A fitted model's guesses for real and hypothetical materials (not simulated directly)

With ML-r2SCAN+U and HSE06, we obtain for NaMnScO3 (R3m) an electronic contribution to the dielectric constant of 3.67.
With ML-DFT-PBEsol, we obtain for Y2Rh2Sn (#71) a shear modulus μ of 35.7 GPa.
Calculations on LaY2ScS6 (#25) with ML-DFT-r2SCAN yield a r2SCAN high-frequency relative permittivity of 6.91.
Calculations on Li2Zr3Pd2AuIn3 (#44) with ML-HSEsol yield a static dielectric constant κ of 25.3.
Calculations on NaAc2WO6 (#14) with ML-DFT-HSE06 yield a predicted E_gap of 1.59 eV.
Calculations on K3Sc2RhO6 (#12) with ML-DFT-r2SCAN yield a predicted E_gap of 2.47 eV.
With ML-DFT-r2SCAN, we obtain for a-Ba33Sb23Te44 (remark: a learned potential made the glass) a zero-frequency dielectric constant of 23.4.
With ML-r2SCAN with HSE06 band edges, we obtain for a carbon-for-phosphorus substitution (C_P) in ordered Ga0.875Al0.125P (#216) (remark: further charges may be stable) an ε(0/-1) − E_v of 0.04 eV.
Calculations on the NaF(100)/Rb2PtC2(10-10) interface with ML-r2SCAN+rVV10 (remark: this method failed a lab check) yield a work of interfacial separation of 0.20 J/m2.
With ML-DFT-r2SCAN, we obtain for amorphous 41SiO2-34HfO2-25BaO (mol%) (remark: a learned potential made the glass) a zero-frequency dielectric constant of 10.7.
With ML-DFT-r2SCAN, we obtain for a CrCd gate on amorphous ZrO2 (remark: a learned potential made the glass; this method failed a lab check) an effective work function (EWF) of 3.88 eV.
With ML-DFT-r2SCAN, we obtain for W in dilute solid solution in elemental ruthenium (#213) an enthalpy of solution from the pure element of -0.28 eV.